Surrogate-model predictions

surrogate HSE06 predicts that Ni_B-O_N in h-boron nitride (remark: shallow levels aren't counted) has a transition level above valence band (0/-1) of 3.25 eV.
ML-HSE06 predicts that Cl_Si-Hᵢ in 4H-silicon carbide [#186] (remark: shallow levels aren't counted) has a transition level above valence band (0/-1) of 2.59 eV.